## amorphous Sb26S74
ML-r2SCAN+D3 results
remark: a learned potential made the glass
formation energy per atom: -0.1 eV per atom

## Si0.69Ta0.31O2.155 glass
ML-r²SCAN results
remark: a learned potential made the glass
formation energy per atom: -2.9 eV per atom

## AlSiOxNy glass (Al:Si = 58:42, O:N = 78:22)
ML-r²SCAN results
remark: a learned potential made the glass
formation energy per atom: -2.6 eV per atom

## Ge0.14As0.15Se0.71 glass
ML-r2SCAN+D3 results
remark: a learned potential made the glass
formation energy per atom: -0.1 eV per atom

## amorphous Al59Sb41 oxynitride with 21% N
ML-r²SCAN results
remark: a learned potential made the glass
formation energy per atom: -2.1 eV per atom

## amorphous Ge24Si4Se72
ML-r2SCAN+D3 results
remark: a learned potential made the glass
formation energy per atom: -0.2 eV per atom

## SiTiLaOxNy glass (Si:Ti:La = 87:9:4, O:N = 90:10)
ML-r²SCAN results
remark: a learned potential made the glass
formation energy per atom: -2.7 eV per atom

## Mg0.36Ge0.33Ta0.31O1.795 glass
ML-r²SCAN results
remark: a learned potential made the glass
formation energy per atom: -2.7 eV per atom

## Si0.48Sr0.41Al0.07Sc0.04O1.535 glass
ML-r²SCAN results
remark: a learned potential made the glass
formation energy per atom: -3.2 eV per atom

## amorphous As62La27Al11 oxynitride with 26% N
ML-r²SCAN results
remark: a learned potential made the glass
formation energy per atom: -2.1 eV per atom

## amorphous P22Ga11Ge6Te61
ML-r2SCAN+D3 results
remark: a learned potential made the glass
formation energy per atom: 0.0 eV per atom

## Si0.37La0.33Al0.3O1.685 glass
ML-r²SCAN results
remark: a learned potential made the glass
formation energy per atom: -3.3 eV per atom

## amorphous Mg55Sr45 oxide
ML-r²SCAN results
remark: a learned potential made the glass
formation energy per atom: -2.7 eV per atom

## amorphous Ge30Ga4S49Te17
ML-r2SCAN+D3 results
remark: a learned potential made the glass
formation energy per atom: -0.2 eV per atom

## amorphous Y45Si43Ti12 oxide
ML-r²SCAN results
remark: a learned potential made the glass
formation energy per atom: -3.4 eV per atom

## SiSrOxNy glass (Si:Sr = 78:22, O:N = 65:35)
ML-r²SCAN results
remark: a learned potential made the glass
formation energy per atom: -2.3 eV per atom

## Ge0.19Si0.09Se0.72 glass
ML-r2SCAN+D3 results
remark: a learned potential made the glass
formation energy per atom: -0.2 eV per atom

## SiScOxNy glass (Si:Sc = 77:23, O:N = 73:27)
ML-r²SCAN results
remark: a learned potential made the glass
formation energy per atom: -2.5 eV per atom

## Si0.63Al0.24La0.13O1.815 glass
ML-r²SCAN results
remark: a learned potential made the glass
formation energy per atom: -3.1 eV per atom

## Ge0.23Si0.2S0.57 glass
ML-r2SCAN+D3 results
remark: a learned potential made the glass
formation energy per atom: -0.4 eV per atom

## SiSrAlOxNy glass (Si:Sr:Al = 56:25:19, O:N = 93:7)
ML-r²SCAN results
remark: a learned potential made the glass
formation energy per atom: -2.9 eV per atom

## Sc0.7Ta0.25Y0.05O1.75 glass
ML-r²SCAN results
remark: a learned potential made the glass
formation energy per atom: -3.3 eV per atom

## amorphous Se54Ta36La10 oxynitride with 35% N
ML-r²SCAN results
remark: a learned potential made the glass
formation energy per atom: -1.8 eV per atom

## Ti0.5Si0.32Y0.18O1.91 glass
ML-r²SCAN results
remark: a learned potential made the glass
formation energy per atom: -3.1 eV per atom